Machine-learning estimates for known or invented materials (not first-principles results).

With ML-r2SCAN+rVV10 with HSE06 band edges, we obtain for Fm-3m ThN(100) on Ibam SiSe2(010), fit 2 (remark: this method failed a lab check) a Schottky barrier to the conduction band of 0.8 eV.
Calculations on monoclinic CuAs$_2$O$_6$ in C2/m with ML-r2SCAN and HSE06 yield a total (electronic + ionic) dielectric constant of 11.
With ML-r2SCAN, we obtain for monoclinic NpNbAg$_2$O$_4$F$_4$ in P2$_1$ a m$_e$* of 26 mₑ.
With ML-r2SCAN+rVV10, we obtain for amorphous Si47W3Se50 (remark: a learned potential made the glass) a ρ of 3.4 g/cm^3.
Calculations on KTa0.75Nb0.25O3/SrTiO3 on LaInO3(001) with an ML model of a dielectric-dependent hybrid + spin-orbit coupling (remark: this method failed a lab check) yield a valence band offset of KTa$_{0.75}$Nb$_{0.25}$O$_3$ with respect to SrTiO$_3$ of -0.3 eV.
Calculations on cubic Sr$_2$PtZrO$_6$ in Fm-3m with ML-G0W0 with spin-orbit coupling yield an estimated E$_{gap}$ of 3.8 eV.
Calculations on Ga2CuGe2 in Pmma with ML-r2SCAN yield an elastic shear modulus of 35 GPa.
With ML-r2SCAN, we obtain for trigonal Zr$_{11}$C$_{10}$O$_2$ in P-3m1 a plasma frequency of 2.6 eV.